These calculated values have been blurred a little, so none is exact

We ran approximate HSE06 on S in place of one O atom beside substitutional Lu on the Hf sublattice in monoclinic HfO2 (remark: a level of Lu_Hf–S_O may be missing) and found that its binding energy when E_F lies at mid-gap is 0.24 eV.